Estimated by a model fitted to DFT

Formula & Functional & Remark & Work of separation [J/m^2] \\
\hline
β-Mn-type Mo$_{3}$Al$_{2}$C(110) on an orthorhombic calcium stannate (100) substrate & ML-estimated r²SCAN+rVV10 & this method failed a lab check: work of separation & 2.89 \\
cubic Pd$_{13}$Te$_{3}$(111) on an orthorhombic CaAg(010) substrate & ML-estimated r²SCAN+rVV10 & - & 2.9 \\
hexagonal niobium diselenide (0001) on a tetragonal lanthanum oxybromide (001) substrate & ML-estimated r²SCAN+rVV10 & this method failed a lab check: work of separation & 0.22 \\
trigonal platinum diselenide (0001) on a cubic ruthenium aluminide (110) substrate & ML-estimated r²SCAN+rVV10 & - & 1.61 \\
3R-CuCrO$_{2}$(1$\bar{1}$02) on a defect chalcopyrite zinc indium selenide (100) substrate & ML-estimated r²SCAN+rVV10 & - & 0.48 \\
antifluorite dirhodium phosphide (111) on a rhombohedral RbSmSe$_{2}$(10$\bar{1}$4) substrate & ML-estimated r²SCAN+rVV10 & this method failed a lab check: work of separation & 0.97 \\
tetragonal niobium phosphide (101) on a monoclinic LSO(10$\bar{1}$) substrate & ML-estimated r²SCAN+rVV10 & this method failed a lab check: work of separation & 1.07 \\
Im-3m Ir3Ge7(110) on Fm-3m Pd(111) & ML-estimated r²SCAN+rVV10 & - & 3.52 \\
lithium(110)/rock salt-type zirconium carbide (110) & ML-estimated r²SCAN+rVV10 & this method has passed no lab check, and failed one on pairs that react & 2.35 \\
cubic LaZn(110) on an orthorhombic zirconium digermanide (001) substrate & ML-estimated r²SCAN+rVV10 & - & 2.38 \\
cubic Laves phase YPt$_{2}$(110) on a tetragonal Mo$_{3}$B$_{2}$(110) substrate & ML-estimated r²SCAN+rVV10 & - & 4.06 \\
cubic magnesium ditelluride (100) on a scheelite-type calcium tungstate (112) substrate & ML-estimated r²SCAN+rVV10 & - & 0.72 \\
half-Heusler YNiSb(110) on a cubic zinc selenide (110) substrate & ML-estimated r²SCAN+rVV10 & - & 1.14 \\
cubic indium arsenide (100) on a cubic gallium phosphide (100) substrate & ML-estimated r²SCAN+rVV10 & - & 2.05 \\
monoclinic niobium pentoxide (100) on an orthorhombic beryllium silicon nitride (100) substrate & ML-estimated r²SCAN+rVV10 & - & 2.62 \\
Pm-3m ThRh3(111) on P41212 SiO2(101) & ML-estimated r²SCAN+rVV10 & this method failed a lab check: work of separation & 2.62 \\
Pnma ZrGe(010) on P6/mmm TaB2(0001) & ML-estimated r²SCAN+rVV10 & - & 3.73 \\
Hf(0001) on Ta-ended Ta2N(0001) (ε-Fe2N structure) & ML-estimated r²SCAN+rVV10 & this method has passed no lab check, and failed one on pairs that react & 4.97 \\
CrB-type nickel monoboride (010) on a cubic lanthanum monotelluride (100) substrate & ML-estimated r²SCAN+rVV10 & - & 1.67 \\
P21/m Ir4Si5(001) on I-42d MgGeAs2(100) & ML-estimated r²SCAN+rVV10 & this method failed a lab check: work of separation & 2.14 \\
orthorhombic Ag$_{5}$SbS$_{4}$(010) on a silica(100) (P4$_{3}$2$_{1}$2) substrate & ML-estimated r²SCAN+rVV10 & - & 1.97 \\
L12-ordered CuAu$_{3}$(111) on a tetragonal pentamolybdenum trisilicide (101) substrate & ML-estimated r²SCAN+rVV10 & - & 3 \\
bcc cesium(110) on a rhombohedral strontium cyanamide (01$\bar{1}$2) substrate & ML-estimated r²SCAN+rVV10 & this method failed a lab check: work of separation & 0.36 \\
Pu2C3-type yttrium sesquicarbide (110) on a cubic copper(I) iodide (110) substrate & ML-estimated r²SCAN+rVV10 & this method failed a lab check: work of separation & 1.61 \\